Output of a DFT surrogate for possibly hypothetical materials (not simulated directly)

[ML-r2SCAN] LaCu2Zn [P63/mmc]: cohesive energy = 3.5 eV/atom